{"formula": "Nb6TeW2O24", "sg": "Cm", "xc": "ML-DFT (r2SCAN)", "electronic permittivity": 5.00}
{"formula": "Ca2InGaO5", "sg": "Cmc21", "xc": "ML-DFT (r2SCAN)", "electronic permittivity": 3.80}
{"formula": "Au2O3", "sg": "Pna21", "xc": "ML-DFT (r2SCAN)", "electronic permittivity by r2SCAN": 7.97}
{"formula": "BaCo2O4", "sg": "I41/amd", "xc": "ML-hybrid DFT (HSE06)", "electronic permittivity": 4.63}
{"formula": "Li2FeO3", "sg": "Imm2", "xc": "ML-hybrid DFT (HSE06)", "electronic permittivity": 5.03}
{"formula": "CuZnMgF6", "sg": "C2/c", "xc": "ML-hybrid DFT (HSE06)", "electronic permittivity": 2.23}
{"formula": "Na12CaMgO8", "sg": "P63mc", "xc": "ML-DFT (r2SCAN)", "electronic permittivity": 2.82}
{"formula": "RbLaSiS4", "sg": "Pnma", "xc": "ML-hybrid DFT (HSE06)", "electronic permittivity": 4.20}
{"formula": "Ge3MnNb2O9", "sg": "P-3m1", "xc": "ML-r2SCAN+U and HSE06", "electronic permittivity": 4.77}
{"formula": "V4FeCoP9O32", "sg": "P1", "xc": "ML-r2SCANh", "electronic permittivity": 3.60}
{"formula": "KAg(SO4)2", "sg": "R-3m", "xc": "ML-DFT (r2SCAN)", "electronic permittivity by r2SCAN": 5.42}
{"formula": "Mg3ScRhO6", "sg": "R-3c", "xc": "ML-HSE06, on the structure from r2SCAN", "electronic permittivity": 4.08}
{"formula": "MgCd4Ge2Te4S3", "sg": "P3m1", "xc": "ML-DFT (r2SCAN)", "electronic permittivity by r2SCAN": 10.3}
{"formula": "BaO2 (barium dioxide)", "sg": "C2/m", "xc": "ML-r2SCAN+U and HSE06", "electronic permittivity": 3.18}
{"formula": "BeZnSi2P4", "sg": "Pc", "xc": "ML-DFT (r2SCAN)", "electronic permittivity by r2SCAN": 9.3}
{"formula": "Zn2Si2As3P", "sg": "C2", "xc": "ML-DFT (r2SCAN)", "electronic permittivity by r2SCAN": 10.6}